Approximate values: calculated results with some random noise added.

Our approximate HSE06 estimate of the pair binding energy (Fermi level at the conduction band minimum, energy cost of separating the pair) for an Y(Hf)-N(O) pair in polar orthorhombic hafnium(IV) oxide (Pca2_1) is -0.37 eV.
The approximate HSE06 prediction for the pair binding energy ((Y(Hf)–Cu(i))^{0} formed from Y(Hf)^{-} + Cu(i)^{+}, energy cost of separating the pair) of a Cu(i)-Y(Hf) pair in baddeleyite-type hafnium(IV) oxide is about 0.53 eV.
Entry for a Sr(Hf)-Al(Hf) pair in baddeleyite-type hafnium(IV) oxide (remark: the host may rearrange around Al_Hf–Sr_Hf(+1); a lower state of Al_Hf–Sr_Hf(+1) may be missing; the host may rearrange around Al_Hf(+1); the host may rearrange around Sr_Hf(+2)): approximate HSE06 pair binding energy (Fermi level at the host's own trapped hole's level, energy cost of separating the pair) = 0.4 eV.
According to approximate HSE06, the pair binding energy ((B(Si)–Mg(Si))^{3-} formed from B(Si)^{-} + Mg(Si)^{2-}, energy cost of separating the pair) for a Mg(Si)-B(Si) pair in 4H-carborundum (remark: B_Si–Mg_Si can rearrange into a lower defect) equals -1.29 eV.
In the case of P on C's site next to interstitial C in C (Fd-3m) (remark: P_C–C_i(+1) is lower with its parts further apart), the pair binding energy ((P(C)–C(i))^{+} formed from P(C)^{+} + C(i)^{0}, energy cost of separating the pair) from approximate r2SCAN is 0.8 eV.
The approximate HSE06 data give the pair binding energy (Fermi level at the conduction band minimum, energy cost of separating the pair) for a Sc(Ti)-Al(Ti) pair in antiferrodistortive strontium titanium trioxide (remark: sensitive to the host's soft mode; the perfect host can distort, which the reference lacks) as about 0.14 eV.
Approximate HSE06 predicts the pair binding energy ((P(Ge)–V(O))^{3+} formed from P(Ge)^{+} + V(O)^{2+}, energy cost of separating the pair) for P on Ge's site next to a vacancy of O in alpha-quartz GeO2 (P3121) (remark: P_Ge–v_O(+3) has rearranged away from the named sites; P_Ge–v_O(+3) may not be converged) to be about -0.80 eV.
